All results below come from a machine-learned surrogate that estimates what the named method would give; none is a calculation or measurement. Some random noise has been added.

In the case of a vacancy of Ca next to interstitial Mn in CaF2 (Fm-3m), the E_b for neutral pair from neutral constituents (energy released on pairing) from surrogate HSE06 is about 9.9 eV.
With exchange and correlation described by surrogate HSE06, the binding energy (positive if they attract) (between neutral defects) for a complex of Sr at the Si position and a Cr interstitial (Sr_Si–Cr_i) in zincblende SiGe (long-range-ordered alloy) is 2.1 eV.
Entry for a nearest-neighbor Re_Al–Ta_Al pair in theta-alumina: surrogate HSE06 binding energy (positive if they attract) (between neutral defects) = 0.55 eV.
The surrogate r2SCAN result for the best-site segregation energy (interface minus semiconductor interior) of one N atom in an interstitial position located at the Si(001)/YIr boundary (remark: an idealized interface) is -2.7 eV.
For reference, the surrogate r2SCAN work of separation (relaxed separated slabs minus the joined interface, per unit area, with the impurity on its preferred side) for Co(0001) in contact with LiF(001) across an interface containing S at a dose of 6.3e14 cm^-2 (remark: not checked against measurements) is 0.2 J/m².
Surrogate r2SCAN+rVV10 predicts the relaxed separation work (lower of the values for leaving the impurity on the film or on the substrate) for GaN(10-10) coated with Bi(0001), with 0.57 ML of H at the boundary (remark: this method failed its lab check) to be about 0.6 J/m².
The short answer is that the surrogate HSE06 binding energy (positive if they attract) (between neutral defects) for a complex of Y incorporated on the Si sublattice and Mg incorporated on the Si sublattice in zinc blende SiGe (an ordered alloy) is about 0.56 eV.
Evaluating the bulk-to-interface segregation energy for Bi on a host lattice site at the Si(110) face beneath a layer of ZrB12 (remark: an idealized interface) with surrogate r2SCAN gives -0.3 eV.
For Br on As's site next to interstitial Ru in CuAu-type InGaAs2 (an ordered alloy), the E_bind for neutral pair from neutral constituents (positive if bound) expected from surrogate HSE06 is about 0.7 eV.
Next is an interstitial Mo atom placed at the PdGe-on-Ge(001) interface (remark: an idealized interface), where surrogate r2SCAN puts the segregation energy per dopant atom at -2.0 eV.
For a vacancy decorated with two C and two Al on adjacent substitutional sites in silicon, the total binding energy (neutral cluster relative to all its separate neutral parts, positive if bound) expected from surrogate HSE06 is about 2.6 eV.
Based on surrogate HSE06, the E_bind (neutral defects, energy cost of separating the pair) for the Pd_Si–Re_Si complex in 4H-SiC (P6₃mc, no. 186) is estimated at 1.4 eV.
The impurity-modified work of separation for an interface holding S at an areal density of 8.4 nm^-2 between Nb(110) and BaO-terminated BaTiO3(001) (remark: not checked against measurements), according to surrogate r2SCAN, is 0.5 J/m².
For a Zr–O defect pair (Zr_i–O_i) in cubic scandium(III) oxide (Ia-3), the pair binding energy (positive = bound) for neutral pair from neutral constituents at the surrogate HSE06 level of theory is 6.1 eV.
We consider Ru(0001)/PbO(001) with F at an areal density of 7.4 nm^-2 between film and substrate (remark: this method failed a lab check: a work of adhesion's change between two substrates), for which the surrogate r2SCAN+rVV10 interfacial work of separation (both surfaces relaxed, impurity retained by the one that binds it more strongly) is 1.2 J/m².
The complex binding energy for neutral defects (positive means attraction) that surrogate HSE06 assigns to a pair made of interstitial S and interstitial Ni in baddeleyite (ZrO2) is 2.75 eV.
Checked the surrogate r2SCAN work of separation (relaxed separated slabs minus the joined interface, per unit area, with the impurity on its preferred side) for NiAl(110)/Y-terminated YB2(11-21) with F at a coverage of 0.21 ML between film and substrate (remark: not checked against measurements) and got 0.87 J/m².
